Compound	Symmetry	Case	Functional	Remark	Result
olivine-type Ca2GeS4	-	-	ML-r²SCAN+rVV10	-	G-modulus 19.8 GPa
SrPdSe	F-43m	-	ML-HSE	-	predicted band-gap energy 0.55 eV
Hf	P63/mmc	dilute Co solute	ML-r²SCAN	-	solution enthalpy referenced to the pure solute element 1.07 eV
TiO2-terminated BaTiO3(001) (cubic perovskite structure)/CoAl(110) interface	-	-	ML-r²SCAN+rVV10	this method failed a lab check	reversible work per unit area to separate the interface into two free surfaces 1.71 J/m2
HgIF	Cmc2_1	-	ML-r²SCAN+rVV10	-	effective mass of electrons 0.36 m_0
Rb2(H3PO4)(SeO4)	P-1	V_P migration, ion charge: 1, path: the easiest	ML-r²SCAN on a learned potential's paths	-	migration barrier 1.36 eV
LaYCu2O2S2	P4mm	-	ML-r²SCAN	without LO-TO splitting	highest-frequency Γ mode without LO–TO splitting 505 cm⁻¹
amorphous Ti–Si–Nb–O (27.3 at.% Ti, 3 at.% Si, 2.6 at.% Nb and 67.1 at.% O)	-	-	ML-r²SCAN+rVV10	a learned potential made the glass	energy of formation ΔE_f -3.22 eV/atom
LaY3S6	P21/m	-	ML-r²SCAN	-	ε_s 15.4
YGa7S20(20-1) surface	Cm	-	ML-r²SCAN+rVV10	-	surface energy 0.18 J/m2
Ba5Nb2O10	C2	-	ML-r²SCAN+rVV10	-	bulk modulus 85 GPa
AuAsO4	C2/c	N_O center	ML-r²SCAN with HSE06 band edges	further charges may be stable	trap level E_t − E_v (0/-) 2.82 eV
Cu2Ge3O8	C2/m	(100) surface	ML-r²SCAN+rVV10	-	surface energy 0.74 J/m2
amorphous SnTeSe (atomic ratio Sn:Te:Se = 44:39:17)	-	-	ML-r²SCAN+rVV10	a learned potential made the glass	Young's modulus 24.6 GPa
WIr on InAlAs2(110)	-	-	ML-r²SCAN	-	interfacial energy per unit area (γ_int) 1.23 J/m2
Sr2MgIrO6	Fm-3m	-	ML-r²SCAN	without LO-TO splitting	highest-frequency Γ mode without LO–TO splitting 807 cm⁻¹
Sc2AlMoO6	R3	-	ML-r²SCAN+U	-	formation energy -3.26 eV/atom
KCoF6	R-3	-	ML-r²SCAN and HSE06	-	ε_s 5.65
NiPt2Zn	I4/mmm	(103) surface	ML-r²SCAN	-	WF 4.74 eV
Rb9Er6AlInI31	P6_3/mmc	-	ML-r²SCAN+rVV10	-	effective mass of electrons 1.83 m_0
Sr3Cu2O5	Immm	-	ML-PBEsol+U	-	ε_s 15.1
Pa-3 PdAs2(110) on Pnma Cr3C2(001)	-	-	ML-r²SCAN+rVV10	this method failed a lab check	work per unit area to separate the interface into two free surfaces 3.05 J/m2
Fm-3m CeO2(110) on Cmcm Ta3N5(110)	-	-	ML-r²SCAN+rVV10 with HSE06 band edges	-	band offset VBM(CeO2) − VBM(Ta3N5) -1.98 eV
Mo5Pd4Au6(210) surface	P4_2/n	-	ML-r²SCAN	-	surface energy 1.68 J/m2